Approximate values from a learned model (not simulated directly):

Crystal  Method  Remark  Density (d) [g/cc]
Si17.7Hf15.7O66.7 glass  ML-r2SCAN+rVV10  a learned potential made the glass  5.31
glassy calcium-titanium-magnesium (49 at.% Ca, 33 at.% Ti and 18 at.% Mg)  ML-DFT-r2SCAN  a learned potential made the glass  2.24
amorphous Si59Y33Al5P3  ML-DFT-r2SCAN  a learned potential made the glass  4.17
amorphous As10Ge5Se85  ML-r2SCAN+rVV10  a learned potential made the glass  4.24